{"compound": "ZnSiP₂ (zinc silicon phosphide)", "space_group": "P-4m2, No. 115", "system": "temperature: 300", "method": "ML-r2SCAN", "r2SCAN-BTE orientationally averaged lattice thermal conductivity at 300 K in the isotopically pure limit [W/m·K]": 45}
{"compound": "KPSeS₂", "space_group": "Immm, No. 71", "system": "T = 300 K", "method": "ML-r2SCAN", "lattice thermal conductivity κ_pure of isotopically pure material [W/m·K]": 0.61}
{"compound": "lithium barium nitride Li₄BaN₂", "space_group": "I4₁/amd, No. 141", "system": "T = 300 K", "method": "ML-r2SCAN", "lattice thermal conductivity κ_pure of isotopically pure material [W/m·K]": 5.4}
{"compound": "Al₂Ga₂GeS₈", "space_group": "P1, No. 1", "system": "temperature: 300", "method": "ML-r2SCAN", "r2SCAN-BTE orientationally averaged lattice thermal conductivity at 300 K in the isotopically pure limit [W/m·K]": 7.2}
{"compound": "IrSbP", "space_group": "Pbca, No. 61", "system": "T = 300 K", "method": "ML-r2SCAN", "lattice thermal conductivity κ_pure of isotopically pure material [W/m·K]": 27.4}
{"compound": "Sr₂Li₆V₂SnSe₁₂", "space_group": "P-1, No. 2", "method": "ML-r2SCAN", "r2SCAN-BTE orientationally averaged lattice thermal conductivity at 300 K in the isotopically pure limit [W/m·K]": 0.52}
{"compound": "Se₂S", "space_group": "R3m, No. 160", "system": "T = 300 K", "method": "ML-r²SCAN+rVV10", "lattice thermal conductivity κ_pure of isotopically pure material [W/m·K]": 2.05}
{"compound": "Cu4CdNiSn2S8", "space_group": "P-42m", "system": "at 300 K", "method": "ML-r2SCAN", "lattice thermal conductivity κ_pure of isotopically pure material [W/m·K]": 6.3}
{"compound": "Ba₂AgBi intermetallic", "space_group": "Fm-3m, No. 225", "system": "T = 300 K", "method": "ML-r²SCAN+rVV10", "lattice thermal conductivity κ_pure of isotopically pure material [W/m·K]": 0.86}
{"compound": "SrBaCoN2", "space_group": "C2/m", "system": "at 300 K", "method": "ML-r2SCAN", "lattice thermal conductivity κ_pure of isotopically pure material [W/m·K]": 3.23}
{"compound": "lanthanum yttrium selenide LaY₃Se₆", "space_group": "P2₁/m, No. 11", "system": "T = 300 K", "method": "ML-r2SCAN", "lattice thermal conductivity κ_pure of isotopically pure material [W/m·K]": 2.41}
{"compound": "CdAlPS", "space_group": "Pmn21", "method": "ML-r2SCAN", "r2SCAN-BTE orientationally averaged lattice thermal conductivity at 300 K in the isotopically pure limit [W/m·K]": 12.1}
{"compound": "strontium yttrium gallium oxide Sr₆Y₂Ga₄O₁₅", "space_group": "P2/c, No. 13", "system": "T = 300 K", "method": "ML-r2SCAN", "lattice thermal conductivity κ_pure of isotopically pure material [W/m·K]": 1.29}
{"compound": "barium manganese tin sulfide Ba₂MnSnS₄", "space_group": "I-42m, No. 121", "system": "T = 300 K", "method": "ML-r2SCAN", "lattice thermal conductivity κ_pure of isotopically pure material [W/m·K]": 1.10}
{"compound": "RaSr₄Ca₃P₄O₂", "space_group": "P1, No. 1", "system": "T = 300 K", "method": "ML-r²SCAN+rVV10", "lattice thermal conductivity κ_pure of isotopically pure material [W/m·K]": 1.73}
{"compound": "CdZnSe2", "space_group": "P3221", "method": "ML-r²SCAN+rVV10", "r2SCAN-BTE orientationally averaged lattice thermal conductivity at 300 K in the isotopically pure limit [W/m·K]": 1.31}
{"compound": "gallium iron tin sulfide GaFeSn₂S₅", "space_group": "P2₁/c, No. 14", "system": "T = 300 K", "method": "ML-r2SCAN", "lattice thermal conductivity κ_pure of isotopically pure material [W/m·K]": 1.10}
{"compound": "plutonium thorium lead sulfide PuTh₃Pb₈S₁₆", "space_group": "P-1, No. 2", "method": "ML-r²SCAN+rVV10", "r2SCAN-BTE orientationally averaged lattice thermal conductivity at 300 K in the isotopically pure limit [W/m·K]": 0.96}
{"compound": "Mg(AsF6)2", "space_group": "P-1", "system": "at 300 K", "method": "ML-r²SCAN+rVV10", "lattice thermal conductivity κ_pure of isotopically pure material [W/m·K]": 1.96}
{"compound": "Ca7Mn3At2N7", "space_group": "P21", "system": "at 300 K", "method": "ML-r2SCAN", "lattice thermal conductivity κ_pure of isotopically pure material [W/m·K]": 2.05}
{"compound": "Cd2Ag2ThTe5", "space_group": "C2/m", "method": "ML-r²SCAN+rVV10", "r2SCAN-BTE orientationally averaged lattice thermal conductivity at 300 K in the isotopically pure limit [W/m·K]": 0.58}
{"compound": "Mg₂Ti₃Ni₂HgO₁₁", "space_group": "R3, No. 146", "system": "T = 300 K", "method": "ML-r²SCAN+U", "lattice thermal conductivity κ_pure of isotopically pure material [W/m·K]": 5.4}
{"compound": "CaSeO₄ (calcium selenate)", "space_group": "P2₁/c, No. 14", "method": "ML-r2SCAN", "r2SCAN-BTE orientationally averaged lattice thermal conductivity at 300 K in the isotopically pure limit [W/m·K]": 1.64}
{"compound": "CsSrAsO3", "space_group": "Pnma", "method": "ML-r2SCAN", "r2SCAN-BTE orientationally averaged lattice thermal conductivity at 300 K in the isotopically pure limit [W/m·K]": 1.29}
{"compound": "Ga2GeAs2", "space_group": "R3m", "system": "temperature: 300", "method": "ML-r2SCAN", "r2SCAN-BTE orientationally averaged lattice thermal conductivity at 300 K in the isotopically pure limit [W/m·K]": 35}
{"compound": "YScO3", "space_group": "R3c", "method": "ML-r2SCAN", "r2SCAN-BTE orientationally averaged lattice thermal conductivity at 300 K in the isotopically pure limit [W/m·K]": 9.8}
{"compound": "rubidium sodium bismuth selenide Rb₃Na₃Bi₂Se₆", "space_group": "P-1, No. 2", "system": "T = 300 K", "method": "ML-r²SCAN+rVV10", "lattice thermal conductivity κ_pure of isotopically pure material [W/m·K]": 0.40}
{"compound": "Al₃Zn₄GaP₄O₄", "space_group": "P-1, No. 2", "system": "temperature: 300", "method": "ML-r2SCAN", "r2SCAN-BTE orientationally averaged lattice thermal conductivity at 300 K in the isotopically pure limit [W/m·K]": 7.9}
{"compound": "silver rhodium selenide AgRhSe₂", "space_group": "R-3m, No. 166", "system": "T = 300 K", "method": "ML-r2SCAN", "lattice thermal conductivity κ_pure of isotopically pure material [W/m·K]": 8.2}
{"compound": "barium strontium hafnium nitride Ba₃SrHfN₄", "space_group": "P2₁, No. 4", "system": "T = 300 K", "method": "ML-r²SCAN+rVV10", "lattice thermal conductivity κ_pure of isotopically pure material [W/m·K]": 1.33}
{"compound": "Na2TiO3", "space_group": "Cmce", "system": "temperature: 300", "method": "ML-r2SCAN", "r2SCAN-BTE orientationally averaged lattice thermal conductivity at 300 K in the isotopically pure limit [W/m·K]": 4.5}
{"compound": "alpha-rubidium oxalate", "system": "T = 300 K", "method": "ML-r2SCAN", "lattice thermal conductivity κ_pure of isotopically pure material [W/m·K]": 0.87}